Ta2TiNb3Ir4 (space group R-3m, #166) was studied in ML-r2SCAN, where its estimated bandgap equals 0.00 eV.
Within ML-r2SCAN, Na3FeH6 (space group Pnma, #62) is found to have a CBM effective mass of 7.2 mₑ.
Na3Sr2UTe6 (space group C2/m, #12) was studied in ML-r2SCAN+rVV10, where its E_f equals -1.38 eV atom⁻¹.
Within ML-r2SCAN, RhInSrO4 (space group I4/mcm) (remark: without LO-TO splitting) is found to have a highest Γ-point phonon frequency of 686 cm-1.
The (120) facet of MgBi4Al2SiN8 (space group P2, #3) was studied in ML-r2SCAN+rVV10, where its specific surface energy equals 1.16 J/m2.
Within ML-r2SCAN, ZnTe(001) covered by TiNi2Ga is found to have a γ_int of 0.82 J/m2.
Within ML-r2SCAN+rVV10 with HSE06 band edges, R32 Ga7Te10(01-12) on Pnma SnSe(100) is found to have a valence band offset of Ga7Te10 with respect to SnSe of -0.18 eV.
O vacancy in Li3AgO2 (space group Ibam) (in the growth that favours it most) was studied in ML-r2SCAN with HSE06 band edges (remark: further charges may be stable), where its defect formation energy with EF halfway between the VBM and CBM equals 2.82 eV.
K2MnV2O7 (space group P-42_1m, #113) was studied in ML-r2SCAN+U, with HSE06's ε∞, where its static k value equals 7.1.
Within ML-r2SCAN, GaN(0001) covered by Ti2Ga is found to have a γ_int of -0.81 J/m2.
Within ML-r2SCAN, GeMo2O8 (space group P2/c, #13) is found to have an E_f of -1.93 eV atom⁻¹.
Within ML-r2SCAN, ordered Sn0.25Ge0.25Si0.5 (space group I-42d, #122) is found to have an E_f of 0.10 eV atom⁻¹.